Estimated by a model fitted to DFT

Calculations on Ca on Mo's site next to F on S's site in bulk 2H-MoS2 with estimated HSE06 yield a binding energy (positive if they attract) (Ca_Mo(-2) + F_S(+1) → Ca_Mo–F_S(-1)) of 2.15 eV.
With surrogate HSE06, we obtain for Mg in place of one Ti atom paired with Nb substituting for Ti in anatase TiO2 (space group I41/amd) a fixed-charge binding energy (q = +2) of 0.05 eV.
Calculations on a complex of substitutional Nb on the Ge sublattice and a Sr_Ge substitution in quartz-type GeO2 with surrogate HSE06 yield a binding energy (positive if they attract) (Nb_Ge(+1) + Sr_Ge(+1) → Nb_Ge–Sr_Ge(+2)) of 0.41 eV.
Calculations on interstitial N next to F at a site normally held by P in zinc-blende InP (space group F-43m) with ML-predicted HSE06 yield a binding energy for E_F pinned at the valence band's top of 0.73 eV.
With ML-estimated HSE06, we obtain for the As_Si-Mg_Si pair in 4H-SiC (space group P63mc) a pair binding energy at total charge -1 of 0.9 eV.
With ML-estimated HSE06, we obtain for the Zr_Y substitutional defect directly beside the Li interstitial in cubic Y2O3 (space group Ia-3) a stabilization energy of the pair in Zr_Y(0) + Li_i(+1) → Zr_Y–Li_i(+1) of 0.21 eV.
With estimated HSE06, we obtain for substitutional tellurium on the germanium sublattice next to an oxygen interstitial in germanium a binding energy (positive if they attract) (between neutral defects) of 0.11 eV.
With estimated HSE06, we obtain for the Hf_W-Mg_W complex in bulk 2H-WS2 an energy gain upon Hf_W(0) + Mg_W(0) → Hf_W–Mg_W(0) of 0.84 eV.
With ML-predicted HSE, we obtain for vanadium at an interstitial site paired with a Li dopant on a Ga site in zinc blende GaSb (space group #216) a binding energy (positive if they attract) (Li_Ga(-2) + vanadium_i(+1) → Li_Ga–vanadium_i(-1)) of 0.76 eV.
With surrogate HSE06, we obtain for Na on Al's site next to interstitial C in α-Al2O3 (space group R-3c) a binding energy associated with Na_Al(-1) + C_i(+4) → Na_Al–C_i(+3) of 3.3 eV.
With ML-HSE06, we obtain for the Sn_Si-V_Si pair in α-quartz SiO2 a pair binding energy (Sn_Si(0) + v_Si(0) + h⁺ → Sn_Si–v_Si(+1)) of 2.55 eV.
With ML-estimated HSE06, we obtain for substitutional C on the N sublattice next to interstitial Li in orthorhombic Si2N2O a binding energy with the Fermi level at mid-gap of 1.33 eV.
Calculations on Be in place of one Ga atom paired with an Y_Ga substitution in zinc-blende GaAs with surrogate HSE06 yield a stabilization energy of the pair in Be_Ga(-1) + Y_Ga(0) → Be_Ga–Y_Ga(-1) of 0.13 eV.
With estimated HSE06, we obtain for the 1NN complex of an empty O lattice site with the N_i defect in monoclinic HfO2 (space group P21/c) an equilibrium binding energy at the conduction band's bottom of 0.59 eV.
Calculations on K on Ga's site next to Sn on Ga's site in β-Ga2O3 with estimated HSE06 yield a binding energy for E_F pinned at mid-gap of 0.78 eV.
Calculations on a N atom at an interstitial site beside a Ga_i interstitial in hexagonal GaN with surrogate HSE06 yield a binding energy evaluated at the valence band's top of -1.3 eV.
Calculations on the first-neighbour pair formed by Zr on the Zn sublattice and In at a site normally held by Zn in wurtzite ZnO (space group P63mc) with ML-estimated HSE06 yield a binding energy (positive if they attract) (Fermi level at the valence band's top) of -0.88 eV.
Calculations on the first-neighbour pair formed by substitutional Be on the B site and Cl on the N sublattice in zinc-blende BN with ML-HSE06 yield a binding energy, neutral complex from neutral partners of 6.45 eV.
Calculations on S on Si's site next to interstitial Be in diamond cubic Si (space group Fd-3m) with surrogate HSE06 yield an association energy for S_Si(+1) + Be_i(0) → S_Si–Be_i(+1) of 1.04 eV.
Calculations on an interstitial Be atom and the C_O substitutional defect on neighbouring sites in monoclinic ZrO2 with ML-HSE06 yield a binding energy (positive if they attract) (C_O(+6) + Be_i(+2) → C_O–Be_i(+8)) of -1.53 eV.
Calculations on the first-neighbour pair formed by Re substituting for La and Si substituting for O in rhombohedral LaAlO3 (space group R-3c) with estimated HSE06 yield a binding energy associated with Re_La(+1) + Si_O(+2) → Re_La–Si_O(+3) of 1.83 eV.
With ML-predicted HSE06, we obtain for Zr occupying one Zn site and Ge substituting for Ga side by side in InGaZnO4 (space group P2/m) (an ordered alloy) a binding energy associated with Ge_Ga(+1) + Zr_Zn(+2) → Ge_Ga–Zr_Zn(+3) of -0.54 eV.
Calculations on Re at an In site paired with a Cu interstitial in bixbyite In2O3 with ML-predicted HSE06 yield a binding energy of the pair in charge state +1 of 0.4 eV.
With estimated HSE06, we obtain for P on O's site next to Zn on Hf's site in Hf0.5Zr0.5O2 in hafnia's polar orthorhombic form, with Hf and Zr in alternate (001) planes a binding energy (positive if they attract) (P_O(-1) + Zn_Hf(-2) → P_O–Zn_Hf(-3)) of 0.33 eV.